Estimated by a model fitted to DFT

ML-r2SCAN+rVV10 gives a GdAlO3(100) (Pnma)/GaP(110) (F-43m) junction a work of separation of 1.65 J/m2. ML-r2SCAN+rVV10 gives a MoSi2(001) (I4/mmm)/CaS(100) (Fm-3m) junction (remark: this method failed a lab check: work of separation) a work of separation of 0.7 J/m2. ML-r2SCAN+rVV10 predicts that a Th2N2Te(101) (I4/mmm)/HfSiO4(110) (I4_1/amd) junction has a work of separation of 0.74 J/m2. ML-r2SCAN+rVV10 predicts that an YCo5(0001) (P6/mmm)/Si2CN4(100) (Aea2) junction (remark: this method failed a lab check: work of separation) has a work of separation of 1.89 J/m2. ML-r2SCAN+rVV10 gives a Ba3SnO(110) (Pm-3m)/CuGaSe2(110) (I-42d) junction (remark: this method failed a lab check: work of separation) a work of separation of 1.28 J/m2. ML-r2SCAN+rVV10 predicts that a MgSiN2(010) (Pna2_1)/GaN(11-20) (P6_3mc) junction has a work of separation of 4.08 J/m2. ML-r2SCAN+rVV10 predicts that a TaIr3(111) (Pm-3m)/ThO2(111) (Fm-3m) junction (remark: this method failed a lab check: work of separation) has a work of separation of 1.49 J/m2. ML-r2SCAN+rVV10 predicts that C2/m CuAl(11-2) on Fm-3m ThGe(100) has a work of separation of 2.01 J/m2. ML-r2SCAN+rVV10 predicts that Ir(001) on TiAl-ended Ti3AlC(111) (antiperovskite structure) (remark: this method has passed no lab check, and failed one on pairs that react) has a work of separation of 6.42 J/m2. ML-r2SCAN+rVV10 gives a CoSn2(110) (I4/mcm)/CaCd2P2(10-11) (P-3m1) junction (remark: this method failed a lab check: work of separation) a work of separation of 0.88 J/m2. ML-r2SCAN+rVV10 gives an AgCuS(010) (Cmcm)/K2MgH4(001) (I4/mmm) junction a work of separation of 0.27 J/m2. ML-r2SCAN+rVV10 gives an AuZn(111) (Pm-3m)/LaTe(100) (Fm-3m) junction a work of separation of 1.53 J/m2. ML-r2SCAN+rVV10 gives P63/mmc AlTi4N3(0001) on P6/mmm TiB2(0001) a work of separation of 8.31 J/m2. ML-r2SCAN+rVV10 predicts that a Nb2GaC(0001) (P6_3/mmc)/BiAlO3(11-20) (R3c) junction (remark: this method failed a lab check: work of separation) has a work of separation of 3.82 J/m2. ML-r2SCAN+rVV10 predicts that a Hf2Ge(101) (I4/mcm)/Pd7Se2(10-1) (P2_1/c) junction has a work of separation of 4.01 J/m2. ML-r2SCAN+rVV10 predicts that I4/mmm Pa(101) on P-6m2 WC(10-10) has a work of separation of 5.05 J/m2.